ML estimates for known or invented materials:

ML-r2SCAN with hybrid band edges predicts that monolayer MoS₂ covered by amorphous Ti₀.₇Mg₀.₃O₁.₀₃N₀.₄₄ (remark: a learned potential made the glass; this method failed a lab check) has a conduction-band offset ΔEc (Ti₀.₇Mg₀.₃O₁.₀₃N₀.₄₄ minus MoS₂) of 0.98 eV.
ML-r2SCAN with hybrid band edges gives Si covered by amorphous Al₀.₇In₀.₃O₁.₅ (remark: a learned potential made the glass; this method failed a lab check) a conduction-band offset ΔEc (Al₀.₇In₀.₃O₁.₅ minus Si) of 0.00 eV.